# Learned estimates of DFT results for real and hypothetical materials (not first-principles results)

We ran ML-r²SCAN on Ge in dilute solid solution in cubic Cr in Im-3m and found that its ΔH_sol (elemental solute reference) is 0.01 eV.

When tetragonal MoAg4V2LaSr in P4/mmm is calculated with ML-r²SCAN, the estimated bandgap is 0.00 eV.

We ran ML-r²SCAN on cubic Pb3Au2Ca3(221) in Pm-3m and found that its workfunction is 3.35 eV.

When a film of Pb3Tc on amorphous HfSiO4 is calculated with ML-r²SCAN (remark: a learned potential made the glass), the work of separation with slabs frozen at the interface geometry is 0.17 J/m^2.

We ran ML-r2SCAN+rVV10 on triclinic BaGeP2O8 in P1 and found that its electron effective mass is 0.65 m_e.

We ran ML-r²SCAN on amorphous Ta0.48Al0.32La0.2O1.98 (remark: a learned potential made the glass) and found that its form. energy is -3.18 eV/atom.

We ran ML-r²SCAN on Ta in dilute solid solution in bcc W and found that its ΔH_sol (elemental solute reference) is -0.53 eV.

When SrLa2GeBr12 in Cc is calculated with ML-r2SCAN+rVV10, the effective hole mass is 4.9 m_e.